crystal, symmetry, system, theory, remark, result
Au3Ru2OsB3, Amm2, -, ML-r2SCAN meta-GGA, -, bulk modulus 232 GPa
amorphous Nb77Hf19Si4 oxide, -, -, ML-r2SCAN+rVV10, a learned potential made the glass, ΔE_f -3.00 eV/atom
monoclinic K3GaSe3, "P2_1/c, monoclinic", -, ML-r2SCAN+rVV10, -, formation energy per atom -1.26 eV/atom
monolayer GaSe on NiSi2(110), -, -, ML-r2SCAN+rVV10, -, W_ad (unrelaxed) 0.33 J/m^2
cubic NbPtAl, "F-43m, cubic", -, ML-r2SCAN meta-GGA, -, CBM effective mass 0.217 m_0
cubic Rb2NaInF6, "Fm-3m, cubic", -, ML-r2SCAN meta-GGA, -, CBM effective mass 0.58 m_0
amorphous Ta97Pt3 oxynitride with 43% N, -, -, ML-r2SCAN meta-GGA, a learned potential made the glass, low-frequency dielectric constant 25.3
RuAl (110)/1L-BiOI contact, -, -, ML-r2SCAN+rVV10, -, W_ad (unrelaxed) 0.70 J/m^2
tetragonal RbGaTe2 (332), "I4/mcm, tetragonal", -, ML-r2SCAN meta-GGA, -, surface formation energy 0.24 J/m^2
vanadium in iridium at 750 K, -, -, ML-r2SCAN meta-GGA, -, ΔG_seg (bulk → GB) -0.14 eV
tetragonal Mg8OsAu8In10 (112), "I-4m2, tetragonal", -, an ML model of the study of adsorption in HSE06+D4 (starting from r2SCAN+rVV10's structures), -, CO adsorption energy (HSE06+D4) -1.95 eV
P21/c MoO2(010) on Immm CsS(011), -, -, ML-r2SCAN+rVV10, this method failed a lab check, interface separation energy 0.44 J/m^2
Ga0.3125Al0.6875Sb–InSb0.375P0.625 heterointerface on InP(001), -, -, ML-HSE06 with spin–orbit coupling, this method failed a lab check, conduction band offset (second layer relative to the first layer) -0.63 eV
monoclinic Rb2Au5In3, "C2/m, monoclinic", -, ML-r2SCAN meta-GGA, -, bulk modulus 44.5 GPa
rhombohedral K3TeO3F3, "R3, rhombohedral", -, ML-r2SCAN meta-GGA, -, hole effective mass m_p* 36 m_0
La-Ta-O glass (cation ratio La:Ta = 81:19), -, -, ML-r2SCAN+rVV10, a learned potential made the glass, mass density ρ_m 6.70 g/cm³
monoclinic NbS3, "P2_1/m, monoclinic", "N_{S}, in the growth that favours it most", ML-r2SCAN+rVV10 with HSE06 band edges, further charges may be stable, defect formation energy E^f for a mid-gap Fermi level 2.04 eV
Ni (001) on lithiophosphate-structured Li3PO4 (010), -, -, ML-r2SCAN+rVV10 with HSE06 band edges, -, n-type barrier height 4.11 eV
Pm5CaMg4, P4/mmm, -, ML-r2SCAN meta-GGA, 4f levels left out, estimated band gap E_g 0.00 eV
hexagonal ScTi3Zn14Pd18 (11-20), "P-6m2, hexagonal", -, ML-r2SCAN+rVV10, -, WF 4.56 eV
hexagonal C, "P6_3/mmc, hexagonal", Ir as a dilute alloying solute, ML-r2SCAN+rVV10, -, dissolution energy from the elemental solute 5.61 eV
Ca2CuO2Br2 in bilayer form, -, -, ML-r2SCAN+rVV10, this method failed a lab check, separation work 0.274 J/m^2
orthorhombic TiCoB (210), "Pnma, orthorhombic", -, ML-r2SCAN meta-GGA, -, WF 4.50 eV
TbAuGe, P63mc, -, ML-r2SCAN meta-GGA, -, bulk modulus 100 GPa
orthorhombic BaS (001), "Pbca, orthorhombic", -, ML-r2SCAN+rVV10, -, E_vac − E_VBM 4.19 eV
HfTe2/1L-GaS contact, -, -, ML-r2SCAN+rVV10, -, W_ad (unrelaxed) 0.22 J/m^2
orthorhombic Sb7AsRh8S24, "Amm2, orthorhombic", -, ML-r2SCAN+D4, -, r2SCAN-BTE orientationally averaged lattice thermal conductivity at room temperature in the isotopically pure limit 3.6 W/(m·K)
monoclinic Ag(SeO3)F, "P2_1/m, monoclinic", F_{O}, ML-HSE06 hybrid DFT, further charges may be stable, acceptor ionization energy (0/1-) 1.25 eV
Al2Zn12In3Ga, P1, -, ML-r2SCAN+rVV10, -, formation energy per atom 0.07 eV/atom
hexagonal Nb3C2P (10-12), "P6_3/mmc, hexagonal", -, ML-r2SCAN meta-GGA, -, surface formation energy 2.07 J/m^2
amorphous Si70Ti26Al4 oxynitride with 22% N, -, -, ML-r2SCAN meta-GGA, a learned potential made the glass, low-frequency dielectric constant 7.8
Ga0.625Al0.375Sb–InSb0.0625As0.9375 heterointerface on GaSb(001), -, -, ML-HSE06 with spin–orbit coupling, this method failed a lab check, conduction band offset (second layer relative to the first layer) -1.23 eV